crystal; space group; theory; E_ZPE [meV per atom]
Al₂NiS₄; C2/m, No. 12; ML-r²SCAN+rVV10; 48.5
B2 TlYb; -; ML-r²SCAN; 12.8